Approximate values: calculated results with some random noise added.

For N on O's site next to Y on Ti's site in anatase TiO2 (I41/amd), the metastable (0/-1) defect level above the top of the valence band expected from approximate HSE06 is 2.18 eV.
Evaluating the hole injection barrier for ML GaTe supported on PtTe₂ (remark: this method failed a lab check: a barrier's change between two contacts, against spectra) with approximate r²SCAN+rVV10 with HSE06 band edges gives about 1.9 eV.
Here the energy at the top of the highest solute-atom jump for S migration by the vacancy mechanism in SnO (P4/nmm, tetragonal, on O's site, paired with a vacancy of O, charge +2) is given by approximate r2SCAN as about 0.3 eV.
The approximate r2SCAN functional places the 3D migration energy barrier E_m for Fᵢ migration in wurtzite BeO (1+ charge state) (remark: At the highest saddle the closed shell isn't the lowest electronic state) at about 2.4 eV.
For the interfacial work of separation for Pd (001)/baddeleyite-type ZrO₂ (−111) (remark: this method failed a lab check: a work of adhesion's change between two substrates), the approximate r²SCAN+rVV10 value is 0.85 J/m2.
The segregation energy at the most favorable site obtained with approximate r2SCAN for K in Ru at 400 K is -2.39 eV.
Applied to a film of tetragonal InGaSb₂ (112) [zincblende (110)] on cubic HfO₂ (110), approximate r²SCAN+rVV10 with HSE06 band edges gives the band offset VBM(InGaSb₂) − VBM(HfO₂) as about 3.75 eV.
Checked the approximate HSE06 with spin–orbit coupling band offset CBM(Al₀.₂₅Ga₀.₇₅As₀.₈₁₂₅Sb₀.₁₈₇₅) − CBM(AlAs₀.₆₈₇₅P₀.₁₂₅Sb₀.₁₈₇₅) for AlAs₀.₆₈₇₅P₀.₁₂₅Sb₀.₁₈₇₅/Al₀.₂₅Ga₀.₇₅As₀.₈₁₂₅Sb₀.₁₈₇₅ (substrate: GaAs(001)) and got about 0.26 eV.
At the approximate HSE06 level, the metastable (+3/+2) defect level above the top of the valence band for C on N's site next to Y on Al's site in wurtzite AlN (P63mc) is about 0.70 eV.
Approximate r²SCAN with HSE06 band edges predicts the hole injection barrier for MgEr on c-BN(110) (remark: this method failed its lab check; 4f levels left out) to be about 2.63 eV.
Question: For GaAs/In₀.₄₃₇₅Al₀.₃₁₂₅Ga₀.₂₅As (substrate: GaAs(001)), what is the band offset CBM(In₀.₄₃₇₅Al₀.₃₁₂₅Ga₀.₂₅As) − CBM(GaAs) in approximate HSE06 with spin–orbit coupling? Answer: about 0.1 eV.
